Estimated by a model fitted to DFT

N in place of one Si atom beside a Cl_Si substitution in 3C-SiC in F-43m was studied in ML-predicted HSE06 (remark: shallow levels aren't counted), where its ε(+3/+2) − E_V equals 0.62 eV.